# Neural-network predictions for possibly hypothetical materials

Compound & Symmetry & Method & Remark & κ_ph,min [W/m-K] \\
\hline
AgZn2Ga2 & Fdd2, No. 43 & ML-r²SCAN & probably metallic, and in good metals electrons carry most of the heat & 0.621 \\
Zr6Si3AgPt3Au5 & Cmmm & ML-r²SCAN & probably metallic, and in good metals electrons carry most of the heat & 0.714 \\
CaNiPt & P6_3/mmc, No. 194 & ML-r²SCAN & probably metallic, and in good metals electrons carry most of the heat & 0.687 \\
Mg3N4Al & P4/mmm, No. 123 & ML-r²SCAN & probably metallic, and in good metals electrons carry most of the heat & 2.50 \\
La5TaRh6 & Immm, No. 71 & ML-r²SCAN & probably metallic, and in good metals electrons carry most of the heat & 0.465 \\
Au2PdZn3 & Pmm2, No. 25 & ML-r²SCAN & probably metallic, and in good metals electrons carry most of the heat & 0.608 \\
V2Cu3Zr8 & I-43d, No. 220 & ML-r²SCAN & probably metallic, and in good metals electrons carry most of the heat & 0.765 \\
La2Mg4PtAu & Amm2 & ML-r²SCAN & probably metallic, and in good metals electrons carry most of the heat & 0.526 \\
TiV5W4 & P4/mmm, No. 123 & ML-r²SCAN & probably metallic, and in good metals electrons carry most of the heat & 0.87 \\
TiMoNi & P4/nmm, No. 129 & ML-r²SCAN & probably metallic, and in good metals electrons carry most of the heat & 1.23 \\
MgHfNi2 & P4/mmm & ML-r²SCAN & probably metallic, and in good metals electrons carry most of the heat & 0.85 \\
Mn2MoAl & Fm-3m & ML-r²SCAN & probably metallic, and in good metals electrons carry most of the heat & 1.14 \\
CuIr2S4 & F-43m & ML-r²SCAN & probably metallic, and in good metals electrons carry most of the heat & 0.770 \\
La3CuC4 & C2/m, No. 12 & ML-r²SCAN & probably metallic, and in good metals electrons carry most of the heat & 0.729 \\
Y2Au2Si3 & Cmcm, No. 63 & ML-r²SCAN & probably metallic, and in good metals electrons carry most of the heat & 0.778 \\
RaPb2 & P-3m1, No. 164 & ML-r²SCAN & probably metallic, and in good metals electrons carry most of the heat & 0.248 \\
BiAu3O6 & C2/m & ML-r²SCAN & - & 0.675 \\
PuMgCo5Ni2Pd6 & Pmm2, No. 25 & ML-r²SCAN & probably metallic, and in good metals electrons carry most of the heat & 0.88 \\
Ba3LaTi10Cu12 & Fm-3m, No. 225 & ML-r²SCAN & probably metallic, and in good metals electrons carry most of the heat & 0.695 \\
BaPdGeSb2 & I4mm & ML-r²SCAN & probably metallic, and in good metals electrons carry most of the heat & 0.493 \\
AgF3 & Pnma, No. 62 & ML-r²SCAN & - & 0.654 \\
Co4AlAs3 & P4/mmm, No. 123 & ML-r²SCAN & probably metallic, and in good metals electrons carry most of the heat & 1.14 \\
La4Th3Ag8Ru10 & P63/m & ML-r²SCAN & probably metallic, and in good metals electrons carry most of the heat & 0.560 \\
Er3CuSiS7 & P6_3, No. 173 & ML-r²SCAN & - & 0.746 \\